Estimates from a network trained on simulations for possibly hypothetical materials (not first-principles results):

ML-r²SCAN run on IrW3B3 (010) surface (space group #63) finished: surface energy = 2.86 J/m²
ML-r²SCAN run on Li4CaB10O20H4 (010) surface (space group #30) finished: surface energy = 0.57 J/m²
ML-r²SCAN run on AgLa4SiN (221) surface (space group #63) finished: surface energy = 0.83 J/m²
ML-r²SCAN+rVV10 run on Sr2SeBr2 (space group P-3m1) finished: electron effective mass = 0.56 electron masses
ML-r²SCAN run on ZnNi3Fe2 (space group #65) finished: formation energy = -0.12 eV per atom
ML-r²SCAN run on Y2GaSbO7 (space group Imma) finished: hole mass = 1.46 m_e
ML-r²SCAN run on Ag (space group #225), dilute Ga dopant finished: heat of solution from its element = -0.03 eV
ML-r²SCAN+rVV10 run on monolayer GaTe supported on Y(0001) finished: unrelaxed work of separation = 3.02 J/m²
ML-r²SCAN run on AlGe2C2N (110) surface (space group #36) finished: ionization energy = 5.52 eV
ML-r²SCAN run on Zr4MnNb2O12 (space group C2/m) finished: bulk modulus = 186 GPa
ML-r²SCAN with hybrid band edges run on amorphous Mg0.8Hf0.2O0.87N0.22 on a monolayer MoS2 substrate (remark: a learned potential made the glass; this method failed a lab check) finished: electron barrier = 2.61 eV
ML-r²SCAN, without spin-orbit coupling, averaged at 300 K, over all directions run on Ag31SbO16N16Cu8 (space group P1) finished: mean hole mass = 3.3 mₑ
ML-r²SCAN+U run on GaNi2O4 (space group #227), Ga–Ni antisite pair, charge: 0 finished: energy to exchange two nearby atoms = 0.26 eV
ML-r²SCAN run on C22H18O8 (space group #2) (remark: without LO-TO splitting) finished: highest zone-center phonon = 3286 cm⁻¹
ML-r²SCAN+rVV10 run on TiNa2Cl6 (space group #148) finished: electron effective mass = 6.9 electron masses
ML-r²SCAN+rVV10 run on C4H22Cl3NdO10 (space group #2) finished: electron effective mass = 0.86 electron masses
ML-HSE06 + spin-orbit coupling run on Hg0.6875Cd0.3125Te/Cd0.625Mg0.375Te on Al0.8125Ga0.1875Sb(001) (remark: this method failed a lab check) finished: hole barrier from the first layer into the second = 0.59 eV
ML-r²SCAN run on ordered Mg3In0.5Ga1.5 (10-1) surface (space group #11) finished: work function = 3.80 eV
ML-r²SCAN+U run on TiAl2SrO6 (010) surface (space group #15) finished: ionization energy = 6.44 eV
ML-r²SCAN+rVV10 run on ordered Mg0.75Hg0.25Se (113) surface (space group #115) finished: ionization energy = 6.15 eV
ML-r²SCAN run on bcc Ba, dilute Pd dopant finished: heat of solution from its element = -0.55 eV
ML-r²SCAN run on RuCu2O3 (space group #12) finished: shear modulus = 33.3 GPa
ML-HSE06+D3 run on Mg10Cu8S13 (space group R3m) finished: estimated band gap = 2.37 eV
ML-r²SCAN run on GaV2Sb (space group #11) finished: estimated band gap = 0.00 eV